{"formula": "triclinic LiH₂As₃O₉", "sg": "P1̄", "xc": "ML-r2SCAN meta-GGA", "mean electron mass [electron masses]": 0.55}
{"formula": "monoclinic Gd₄GeO₄Se₄", "sg": "C2/m", "xc": "ML-r2SCAN meta-GGA", "mean electron mass [electron masses]": 0.45}
{"formula": "CsAuF6", "sg": "R-3m", "xc": "ML-r2SCAN meta-GGA", "mean electron mass [electron masses]": 5.9}
{"formula": "orthorhombic ordered Ge₅SiH₇O₂", "sg": "P2₁2₁2₁", "xc": "ML-r2SCAN+rVV10", "mean electron mass [electron masses]": 1.01}
{"formula": "triclinic KAgCuNbSe₄", "sg": "P1", "xc": "ML-r2SCAN+rVV10", "mean electron mass [electron masses]": 2.07}
{"formula": "triclinic Ga₃O₅", "sg": "P1", "xc": "ML-r2SCAN+U", "mean electron mass [electron masses]": 0.54}
{"formula": "cubic PbZnSc₄S₈", "sg": "F4̄3m", "xc": "ML-r2SCAN, without spin-orbit coupling, over all directions", "mean electron mass [electron masses]": 0.46}
{"formula": "HfSe2O", "sg": "P21/m", "case": "carriers: electrons", "xc": "ML-HSE06 with spin-orbit coupling where it matters, over all directions", "mean electron mass [electron masses]": 0.277}
{"formula": "trigonal LaAgCdAs₂", "sg": "P3m1", "xc": "ML-r2SCAN meta-GGA", "mean electron mass [electron masses]": 0.239}
{"formula": "trigonal BaInAlF₆", "sg": "P3m1", "xc": "ML-r2SCAN meta-GGA", "mean electron mass [electron masses]": 0.94}
{"formula": "triclinic Cs₄(CN)I₃", "sg": "P1̄", "xc": "ML-HSE06 with spin-orbit coupling where it matters, over all directions", "mean electron mass [electron masses]": 1.05}
{"formula": "rhombohedral ordered Rb₀.₅Li₀.₁₂₅Cs₀.₃₇₅I", "sg": "R3̄m", "xc": "ML-r2SCAN+rVV10", "mean electron mass [electron masses]": 0.36}
{"formula": "triclinic Mg₂SbH₄₅C₁₈S₃", "sg": "P1̄", "xc": "ML-r2SCAN+rVV10", "mean electron mass [electron masses]": 2.46}
{"formula": "monoclinic Ni₃V₂Ti₄O₁₄", "sg": "C2/c", "xc": "ML-r2SCAN+U", "mean electron mass [electron masses]": 8.8}
{"formula": "monoclinic RbKAgP", "sg": "P2₁/m", "xc": "ML-r2SCAN+rVV10", "mean electron mass [electron masses]": 0.38}
{"formula": "C2FCsN8", "sg": "C2", "xc": "ML-r2SCAN+rVV10", "mean electron mass [electron masses]": 8.4}